Surrogate-model predictions

## ZrS(001)/Li₂PdO₂(001)
estimated r2SCAN+rVV10 results
remark: this method failed a lab check: work of separation
ideal work of separation: 1.2 J/m2